Rough figures, taken from calculations and perturbed at random.

Approximate DFT-r2SCAN puts the (2-/4-) thermodynamic transition level above the valence band edge for the V_Sc–Hᵢ center in C-type scandium oxide at about 3.78 eV.
In the approximate HSE06 + SOC description of the ZnO/Mg₀.₂₅Cd₀.₀₆₂₅Zn₀.₆₈₇₅O heterojunction, pseudomorphic on ZnO(0001) (remark: this method failed a lab check: barrier for holes), the valence band step from the second layer to the first layer is about 0.1 eV.
Within the approximate DFT-r2SCAN approximation, the Eb (La_Al (q = 0) + Cuᵢ (q = +2) → (La_Al–Cuᵢ) (q = +2), energy cost of separating the pair) for the La_Al–Cuᵢ center in α-alumina (#167) (remark: La_Al–Cu_i(+2) is lower with its parts further apart) takes the value about 0.62 eV.
For the conduction band step from the substrate to the film for a film of Pm3̄m SrMnO₃(111) on R3̄m Ba₃P₂O₈(0001), the approximate r²SCAN+rVV10 with HSE06 band edges value is -4.93 eV.
Approximate r²SCAN (VASP, relaxed, k points: 4) E_seg relative to the bulk for P for Si in plane 2 (site 4, with 1 Ti and 4 Si as neighbours) at a contact of amorphous Ti0.33Si0.67 on Si, sample 2: about -0.51 eV.
Within approximate r²SCAN+rVV10 with HSE06 band edges, the conduction band step from the bottom layer to the top layer for a Bi₂Te₂S/ZrS₃ heterobilayer comes to about -0.74 eV.
When the GaAs/In₀.₁₈₇₅Ga₀.₈₁₂₅As₀.₉₃₇₅P₀.₀₆₂₅ heterojunction, pseudomorphic on GaAs(110) is treated with approximate HSE06 + SOC, the valence band step from the second layer to the first layer is about 0.01 eV.
Checked the approximate r²SCAN+rVV10 with HSE06 band edges valence band step from the substrate to the film for a film of Fm3̄m Tl₂PtCl₆(111) on P6̄m2 InSe(0001) and got about -1.34 eV.
At the approximate dielectric-dependent hybrid + SOC level, the valence band step from the second layer to the first layer for the Sr₀.₅Pb₀.₅HfO₃/Y₀.₅Bi₀.₅Sc₀.₂₅In₀.₇₅O₃ heterojunction, pseudomorphic on Sr₀.₅Pb₀.₅HfO₃(001) is about -0.13 eV.
The predicted lowest calculated energy vs. the NN pair (charge +1, separation 4.56 Å) for the Sr_La–V_O center in rhombohedral lanthanum aluminate, using approximate DFT-r2SCAN, is 0.2 eV.
